Surrogate-model predictions

Calculations on carbon-vacancy-assisted migration of carbon-site scandium in rock-salt TaC (Fm-3m, no. 225) with surrogate DFT-r2SCAN yield a migration barrier of 4.38 eV.
Calculations on B_Si–Te_Si in 4H-SiC (P6_3mc, no. 186) with estimated DFT-HSE06 yield a binding energy for n-type limit, EF = Ec (positive means attraction) of 0.41 eV.